TlZn2S2 (I4/mmm) by ML-r²SCAN => resistivity ρ at 300 K 49 μΩ-cm
strontium dialuminate (C2/c), Mg substitutional on Al by ML-r²SCAN with HSE06 band edges (remark: further charges may be stable) => transition level ε(-/0) measured from the VBM 1.5 eV
Nb (Im-3m), dilute Mg solute by ML-r²SCAN => solution energy relative to the elemental solute 0.7 eV
Ti8Nb8Zn2C3 (I-42m) by ML-r²SCAN => ΔE_f -0.3 eV atom⁻¹
B-terminated CuAl2-type W2B(001)–Ni(111) interface by ML-r²SCAN+rVV10 (remark: this method failed a lab check) => separation work 4.7 J/m2
Ba7LiSi10N18 (R3) by ML-r²SCAN+rVV10 => ΔE_f -1.4 eV atom⁻¹
FeSb2P4Ru2Rh3 (Immm) by ML-r²SCAN => estimated band gap 0.0 eV
amorphous Si70Al30 oxynitride with 12% N by ML-r²SCAN (remark: a learned potential made the glass) => estimated gap with tail states 4.1 eV
Zn0.4375Cd0.5625Se/Hg0.6875Zn0.3125S on InP(001) by ML-HSE06+SOC (remark: this method failed a lab check) => CBO (Hg0.6875Zn0.3125S − Zn0.4375Cd0.5625Se) -0.8 eV
Ni3SiO5 (C2/m), Ni vacancy diffusion, ion charge: 2, path: the easiest by ML-HSE06 on a learned potential's paths => migration energy barrier 0.9 eV
Hg2Te2O7 (C2/c), native Te interstitial by ML-r²SCAN with HSE06 band edges (remark: further charges may be stable) => transition level ε(0/+) measured from the VBM 2.2 eV
K3Mo2Br9 (P6_3/m) by ML-HSE06 => clamped-ion dielectric permittivity ε(∞) 3.4